Estimated by a model fitted to DFT

Fm-3m Pd(110) on Pnma CaTiO3(001) was studied in estimated r2SCAN+rVV10 (remark: this method failed a lab check: work of separation), where its separation work equals 1.4 J m⁻². a SiC (110) (F-43m)/ZrCoBi (110) (F-43m) stack was studied in estimated r2SCAN+rVV10, where its separation work equals 3.1 J m⁻². Within estimated r2SCAN+rVV10, a Sb (0001) (R-3m)/XeF3 (10-1) (P21/c) stack (remark: this method failed a lab check: work of separation) is found to have a separation work of 1.3 J m⁻². a BaZnF4 (010) (Cmc21)/BaZrO3 (100) (Pm-3m) stack was studied in estimated r2SCAN+rVV10, where its separation work equals 1 J m⁻². an InGaAs2 (100) (P-4m2) [zincblende (110)]/ZnSnP2 (110) (I-42d) stack was studied in estimated r2SCAN+rVV10, where its separation work equals 1.7 J m⁻². Within estimated r2SCAN+rVV10, a Sm2O2Se (01-11) (P-3m1)/LaScO3 (100) (Pnma) stack is found to have a separation work of 1.2 J m⁻². Within estimated r2SCAN+rVV10, a LaBr3 (10-10) (P63/m)/RbHoSe2 (10-14) (R-3m) stack is found to have a separation work of 0.4 J m⁻². Within estimated r2SCAN+rVV10, a Ti6O (0001) (P-31c)/Pr2O3 (0001) (P-3m1) stack (remark: this method failed a lab check: work of separation) is found to have a separation work of 2.3 J m⁻². P-6m2 WC(10-10) on C2/m NbAs2(20-1) was studied in estimated r2SCAN+rVV10, where its separation work equals 2.4 J m⁻². a Mo3Ga (100) (Pm-3n)/TaO2 (110) (P42/mnm) stack was studied in estimated r2SCAN+rVV10, where its separation work equals 2.5 J m⁻². Within estimated r2SCAN+rVV10, a Li (110) (Im-3m)/Ba2PbO4 (001) (I4/mmm) stack (remark: this method failed a lab check: work of separation) is found to have a separation work of 1.7 J m⁻². Within estimated r2SCAN+rVV10, a TiO2 (112) (I41/amd)/CuBr (110) (F-43m) stack is found to have a separation work of 0.2 J m⁻². a BaNbO3 (100) (Pm-3m)/SrZrO3 (100) (Pm-3m) stack was studied in estimated r2SCAN+rVV10 (remark: this method failed a lab check: work of separation), where its separation work equals 3 J m⁻². a Zr3AlN (010) (Cmcm)/K2S (111) (Fm-3m) stack was studied in estimated r2SCAN+rVV10 (remark: this method failed a lab check: work of separation), where its separation work equals 0.8 J m⁻². a SiO2 (100) (P43212)/Bi2Se3 (0001) (R-3m) stack was studied in estimated r2SCAN+rVV10, where its separation work equals 0.8 J m⁻².